Output of a DFT surrogate (not calculations):

With ML-HSE06 hybrid DFT, we obtain for Sr4Mg2B3C9O15N9 [P1] a static dielectric constant of 8.4.